ML estimates for known or invented materials (not simulated directly).

## sodium cobalt phosphate (P21/c)
ML-HSE results
ε_∞: 2.44

## CoTiO5P (Pnma)
ML-HSE results
ε_∞: 3.71

## BaLa2Cr2TiO9 (Cmmm)
ML-HSE results
ε_∞: 5.20

## K2ZnP2S6 (R3c)
ML-r²SCAN results
optical dielectric constant calculated with r2SCAN: 4.13